{"formula": "(112) Fe3Cr4 surface", "sg": "I4/mmm, no. 139", "xc": "ML-DFT-r2SCAN", "work function [eV]": 4.05}
{"formula": "(0001) NbVC surface", "sg": "R-3m, no. 166", "xc": "ML-DFT-r2SCAN", "work function [eV]": 4.72}
{"formula": "(100) RbPb2Sn2 surface", "sg": "I4/mmm, no. 139", "xc": "ML-r2SCAN+rVV10", "work function [eV]": 3.54}
{"formula": "(112) Hf2Sc surface", "sg": "I4/mcm, no. 140", "xc": "ML-DFT-r2SCAN", "work function [eV]": 3.29}